Rough figures, taken from calculations and perturbed at random

## zinc-blende Si$_{0.5}$Ge$_{0.5}$, C–vacancy complex (C$_{Si}$–V$_{Ge}$), an ordered alloy
approximate HSE results
remark: C_Si–v_Ge(0) can rearrange into a lower defect; C_Si–v_Ge(-1) can rearrange into a lower defect
transition level above valence band (0/-1): 0.2 eV

## InP, O–Zn complex (O$_{P}$–Zn$_{In}$)
approximate HSE results
binding energy (positive if they attract) (Fermi level at mid-gap): 0.68 eV

## bixbyite Sc$_{2}$O$_{3}$, Mn interstitial migration, doubly positive, unpaired electrons: 5
approximate HSE results
migration barrier (in all three dimensions): 1.45 eV

## monoclinic ZrO$_{2}$ (P2$_{1}$/c), Mg–Si complex (Mg$_{Zr}$–Si$_{Zr}$)
approximate HSE results
remark: some electrons of Mg_Zr–Si_Zr(-3) may be the host's own
binding energy (positive if they attract) (Mg_Zr(-2) + Si_Zr(-1) → Mg_Zr–Si_Zr(-3)): 0.17 eV

## β-Si$_{3}$N$_{4}$, C–O complex (C$_{N}$–O$_{N}$)
approximate HSE results
remark: C_N–O_N(-1) has rearranged away from the named sites; the host may rearrange around C_N–O_N(-1); the host may rearrange around O_N(0)
binding energy (positive if they attract) (C_N(-1) + O_N(0) → C_N–O_N(-1)): 0.35 eV

## monoclinic HfO$_{2}$ (P2$_{1}$/c), F–S complex (F$_{O}$–S$_{O}$)
approximate HSE results
remark: a level of F_O–S_O may be missing
binding energy (positive if they attract) (F_O(0) + S_O(-1) → F_O–S_O(-1)): 0.91 eV

## Si, Ge–vacancy complex (Ge$_{Si}$–V$_{Si}$)
approximate HSE results
remark: the host may rearrange around Ge_Si–v_Si(-2); the host may rearrange around v_Si(-2)
binding energy (positive if they attract) (Ge_Si(0) + v_Si(-2) → Ge_Si–v_Si(-2)): 0.24 eV

## HfZrO4 (Pc), Sr on Hf's site next to Y on Zr's site, an ordered alloy
approximate HSE results
transition level above valence band (-1/-3): 1.02 eV